{"formula": "orthorhombic Sc₃ZrP₄", "sg": "#65", "xc": "ML-r2SCAN", "width of hyperbolic range [eV]": 0.00}
{"formula": "monoclinic BaB₄O₆F₂", "sg": "#14", "xc": "ML-r2SCAN", "predicted least direct gap with spin-orbit coupling [eV]": 6.9}